Machine-learning estimates, not calculations

* NiAl (110) on Ta-ended tungsten carbide-type TaN (0001): ML-r²SCAN+rVV10 (remark: this method has passed no lab check, and failed one on pairs that react) work of separation 4.71 J/m²
* monoclinic MoO$_2$ (10$\bar{1}$)/trirutile Bi$_2$MgO$_6$ (101) interface: ML-r²SCAN+rVV10 (remark: this method failed a lab check: work of separation) work of separation 2.77 J/m²
* rhombohedral YI$_3$ (0001)/tetragonal ZrO$_2$ (101) interface: ML-r²SCAN+rVV10 work of separation 0.33 J/m²
* cubic V$_3$Sn (110)/L12 NbRh$_3$ (111) interface: ML-r²SCAN+rVV10 work of separation 5.08 J/m²
* rhombohedral MgPdF$_6$ (0001)/trigonal SiO$_2$ (10$\bar{1}$0) interface: ML-r²SCAN+rVV10 work of separation 1.31 J/m²
* trigonal HfTe$_2$ (0001)/cementite-type Cr$_3$C (010) interface: ML-r²SCAN+rVV10 work of separation 1.83 J/m²
* R-3m RbTmO2(0001) on Pnma SrZrO3(010): ML-r²SCAN+rVV10 work of separation 0.34 J/m²
* hexagonal WC (10$\bar{1}$1)/tetragonal Zr$_2$Ni (211) interface: ML-r²SCAN+rVV10 work of separation 4.45 J/m²
* F-43m ScNiBi(100) on Pm-3m BaZrO3(100): ML-r²SCAN+rVV10 work of separation 1.62 J/m²
* P6/mmm TiB2(10-11) on P63/mmc Zr3Al3C5(0001): ML-r²SCAN+rVV10 work of separation 2.52 J/m²
* CuPd(110) on N-ended TaN(0001) (tungsten carbide structure): ML-r²SCAN+rVV10 (remark: this method has passed no lab check, and failed one on pairs that react) work of separation 2.56 J/m²
* face-centered cubic Ag (110)/hexagonal BaAgP (0001) interface: ML-r²SCAN+rVV10 (remark: this method failed a lab check: work of separation) work of separation 0.79 J/m²
* Pm-3m PaIr3(100) on P212121 GeF2(011): ML-r²SCAN+rVV10 (remark: this method failed a lab check: work of separation) work of separation 2.24 J/m²
* P63/mmc Ti3Al(10-10) on Pnma Co2Si(100): ML-r²SCAN+rVV10 work of separation 5.47 J/m²
* cubic LaNi$_2$ (111)/cubic ScPdSb (110) interface: ML-r²SCAN+rVV10 (remark: this method failed a lab check: work of separation) work of separation 2.19 J/m²
* C15 LuIr$_2$ (100)/cubic LaRu$_2$ (100) interface: ML-r²SCAN+rVV10 work of separation 4.52 J/m²